These calculated values have been blurred a little, so none is exact

o-HfO2 (Pca21, #29), defect pair of lanthanum at the hafnium position and an oxygen vacancy defect
functional: approximate HSE06
Eb (Fermi level in the middle of the gap, energy released on pairing): 1.22 eV

Si2N2O (Cmc21), Al on Si's site next to a vacancy of O
functional: approximate HSE06
Eb (Al_{Si}[−] + Vac_{O}[2+] → (Al_{Si}-Vac_{O})[+], energy released on pairing): 1.93 eV

HfZrO4 (Pc), Ta migration by the interstitial mechanism, ordered ferroelectric, charge +2, unpaired electrons: 1
functional: approximate HSE06
[0 0 1] migration barrier: 2.94 eV

θ-Al2O3 (C2/m, #12), defect pair of fluorine at the oxygen position and gallium at the aluminum position
functional: approximate HSE06
Eb (Fermi level in the middle of the gap, energy released on pairing): 0.16 eV